Estimates for ideal, clean interfaces

1. Pnma Ni2Si(001) on C2/m NbTe2(20-1): surrogate r²SCAN+rVV10 work of separation (WoS) 1.31 J/m²
2. hexagonal AgCoO2(10-10) on a tetragonal AlInP2(100) [zincblende (110)] substrate: surrogate r²SCAN+rVV10 work of separation (WoS) 1.37 J/m²
3. γ-Ni(111) on a hexagonal YSi2(11-20) substrate: surrogate r²SCAN+rVV10 work of separation (WoS) 3.36 J/m²
4. orthorhombic CaTiO3(100) on a monoclinic Cu2SnS3(010) substrate: surrogate r²SCAN+rVV10 work of separation (WoS) 1.07 J/m²
5. tetragonal ZnF2(100) on a tetragonal SnF4(001) substrate: surrogate r²SCAN+rVV10 work of separation (WoS) 0.23 J/m²
6. hexagonal Li3As(10-11) on a tetragonal AcOBr(001) substrate: surrogate r²SCAN+rVV10 work of separation (WoS) 0.28 J/m²
7. Sr2TiO4(001) with a Mo(110) overlayer: surrogate r²SCAN+rVV10 (remark: this method failed a lab check: a work of adhesion's change between two substrates) interfacial cleavage energy 1.32 J/m²
8. Zr-terminated SrZrO3(010) with an Al(111) overlayer: surrogate r²SCAN+rVV10 (remark: this method failed a lab check: a work of adhesion's change between two substrates) interfacial cleavage energy 1.16 J/m²
9. hexagonal YB2(10-11) on a cubic MgAg(100) substrate: surrogate r²SCAN+rVV10 work of separation (WoS) 2.14 J/m²
10. TiC(110) with a Sr(001) overlayer: surrogate r²SCAN+rVV10 (remark: this method has passed no lab check, and failed one on pairs that react) interfacial cleavage energy 2.21 J/m²
11. hexagonal ZnO(10-10) on a tetragonal BaTiO3(100) substrate: surrogate r²SCAN+rVV10 work of separation (WoS) 1.53 J/m²
12. trigonal SrMg2As2(10-11) on a tetragonal Cu2CdSiTe4(001) substrate: surrogate r²SCAN+rVV10 work of separation (WoS) 0.66 J/m²
13. Pm-3m LaSn3(111) on P3121 Se(10-10): surrogate r²SCAN+rVV10 (remark: this method failed a lab check: work of separation) work of separation (WoS) 0.95 J/m²
14. hexagonal Zr5Al3C(10-10) on an orthorhombic Sr2Ta2O7(010) substrate: surrogate r²SCAN+rVV10 (remark: this method failed a lab check: work of separation) work of separation (WoS) 1.1 J/m²
15. orthorhombic Cu3Ge(100) on a CsCl-type ErMg(111) substrate: surrogate r²SCAN+rVV10 work of separation (WoS) 2.64 J/m²
16. cubic BaSnO3(100) on a rhombohedral KLuS2(10-14) substrate: surrogate r²SCAN+rVV10 work of separation (WoS) 1.99 J/m²
17. YSi(111) with a Rh(111) overlayer: surrogate r²SCAN+rVV10 (remark: this method has passed no lab check, and failed one on pairs that react) interfacial cleavage energy 3.92 J/m²
18. diamond-structured C(111) with a Zr(0001) overlayer: surrogate r²SCAN+rVV10 (remark: this method failed its lab check) interfacial cleavage energy 2.96 J/m²
19. ε-Ni3N(10-11) on a cubic LaTe(100) substrate: surrogate r²SCAN+rVV10 work of separation (WoS) 2.46 J/m²
20. tetragonal Cu2CdSiTe4(110) on an orthorhombic CaB2O4(001) substrate: surrogate r²SCAN+rVV10 work of separation (WoS) 0.36 J/m²
21. cubic PbSe(110) on an orthorhombic GeS(001) substrate: surrogate r²SCAN+rVV10 work of separation (WoS) 0.37 J/m²
22. tetragonal Pt2Si(112) on a NaCl-type TbAs(100) substrate: surrogate r²SCAN+rVV10 work of separation (WoS) 1.85 J/m²
23. P-3m1 TiSe2(0001) on Pnma IrSi(101): surrogate r²SCAN+rVV10 work of separation (WoS) 0.78 J/m²
24. P-4m2 InGaAs2(001) [zincblende (100)] on P-43m Cu3TaSe4(110): surrogate r²SCAN+rVV10 work of separation (WoS) 0.61 J/m²